Machine-learning estimates, not calculations

Q: What does ML-predicted HSE06 give for Ca on Al's site next to F on O's site in α-Al2O3 (remark: shallow levels aren't counted)?
A: The position of the 0/-2 level above the VBM is 7.73 eV.

Task: estimate the ML-estimated HSE06 result for the P_Hf-Sr_Hf pair in monoclinic HfO2.
Answer: binding energy associated with P_Hf(-1) + Sr_Hf(-2) → P_Hf–Sr_Hf(-3) 0.24 eV

Q: What does ML-estimated HSE06 give for F substituting for O and substitutional Fe on the In site side by side in bixbyite In2O3 (Ia-3)?
A: The binding energy (attraction positive) for F_O(+1) + Fe_In(0) → F_O–Fe_In(+1) is 0.06 eV.

Task: estimate the ML-predicted HSE06 result for W_Ga with a neighbouring V_Ga with charge 0 in GaAs (F-43m) (zinc-blende).
Answer: migration barrier 2.33 eV